La2CoCuAu in No. 2 | ML-r²SCAN | free-carrier plasma frequency: 2.26 eV
Ti3Al3In6Ge4Mo6 in P4/mmm | ML-r²SCAN | free-carrier plasma frequency: 2.50 eV
NiSc4Zn5 in No. 123 | ML-r²SCAN | free-carrier plasma frequency: 3.94 eV
Mg5AuIn2 in No. 55 | ML-r²SCAN | free-carrier plasma frequency: 6.05 eV
PtInTe in Pca21 | ML-r²SCAN | free-carrier plasma frequency: 3.14 eV
MnCoAs in F-43m | ML-r²SCAN | free-carrier plasma frequency: 4.55 eV
Ti4GaZn5 in No. 47 | ML-r²SCAN | free-carrier plasma frequency: 3.45 eV
Ag2TiAl in P4/mmm | ML-r²SCAN | free-carrier plasma frequency: 4.37 eV
SrFePdPt7Au7 in P-1 | ML-r²SCAN | free-carrier plasma frequency: 3.53 eV
Cu3Ni3Sn3Ir2Ru in No. 107 | ML-r²SCAN | free-carrier plasma frequency: 3.66 eV
Y6ZnGa2 in No. 71 | ML-r²SCAN | free-carrier plasma frequency: 1.41 eV
Cu4Ga3Al in No. 146 | ML-r²SCAN | free-carrier plasma frequency: 5.94 eV
La3NiPd2 in No. 11 | ML-r²SCAN | free-carrier plasma frequency: 3.18 eV
FeRuAlCo in F-43m | ML-r²SCAN | free-carrier plasma frequency: 4.83 eV
CaMgMn in No. 162 | ML-r²SCAN | free-carrier plasma frequency: 2.94 eV
Ni6SiSb in No. 123 | ML-r²SCAN | free-carrier plasma frequency: 2.87 eV